# Surrogate-model predictions for materials that may not exist

- TiSnSe4 (space group Cmc21): ML-r²SCAN+rVV10 hole effective mass mp* 0.58 m_e
- CsLaGeSe4 (space group No. 4), neutral selenium vacancy (V_Se), Se-rich: ML-r²SCAN+rVV10 energy of formation 1.65 eV
- NbV3BiS4 (space group P4122): ML-DFT (r2SCAN) ΔEf -0.94 eV per atom
- CdTe (space group No. 186): ML-DFT (r2SCAN) total (electronic + ionic) dielectric constant 10.2